# Values estimated by a neural network for possibly hypothetical materials (not first-principles results)

[ML-DFT-r2SCAN] Pd₂Sr₃Ag (P4/mmm): width of the hyperbolic region = 0.000 eV
[ML-HSE06 with spin–orbit coupling] CdSe₁₋ₓTeₓ (x = 0.5)/In₀.₃₇₅Al₀.₁₈₇₅Ga₀.₄₃₇₅Sb grown on In₀.₂₅Al₀.₇₅Sb(001): predicted Eg(CdSe₀.₅Te₀.₅) = 1.11 eV
[ML-DFT-r2SCAN] GaMo2Cl5 (C2/c): Debye temperature TD = 160 K
[ML-r²SCAN+rVV10] Pm-3m LaZn(110) on Cmc21 K2Se3(010): closest atomic contact across the interface = 2.61 Å
[ML-r²SCAN+rVV10] Na₂O (110)/CeO₂ (110) interface: closest atomic contact across the interface = 2.28 Å
[ML-DFT-r2SCAN] Ti₃Al₂Sn (Cmmm): interband imaginary permittivity ε″ at 2 eV = 18.2
[ML-r²SCAN with spin–orbit coupling] Fr₂LaAcTe₄ (P2/m): valence-band spin-splitting coefficient α = 0.0000 eV Å
[ML-r²SCAN+rVV10] Tl₂ZrO₃ (P2₁/m), temp. 300 K: volumetric heat capacity at constant volume = 1.94 MJ/(m³ K)
[ML-DFT-r2SCAN] CaMoIrO6 (P-31c): total magnon bandwidth W_mag = 145 meV
[ML-r²SCAN with spin–orbit coupling] Ca3Mg3SiGe2 (P-3m1): coefficient α of the linear-in-k spin splitting in the conduction band = 0.0000 eV Å
[ML-DFT-r2SCAN] LiAg₃O₂ (Ibam), temp. 300 K: lattice thermal conductivity along the c axis = 2.70 W/m-K
[ML-DFT-r2SCAN] Zr2GaFeIr2Al2 (P-4m2): resistivity–mean free path product along the best axis = 21.5 ×10⁻¹⁶ Ω m²
[ML-r²SCAN+rVV10 and r²SCAN] Zn₂CoAs₆F₃₆ (P-1): e⁻ polaron eff. mass = 7.2 m₀
[ML-DFT-r2SCAN] Zr2FePdSb2 (I-42d): electron polaron stabilization energy = 13 meV
[ML-DFT-r2SCAN] Ag2AlBS4 (I-4): hole polaron coupling constant (Froehlich alpha) = 0.92
[ML-r²SCAN+rVV10] Cs₃Al₃Tl₃Si₃SbSe₁₂ (Cc): band gap pressure coefficient = -58 meV/GPa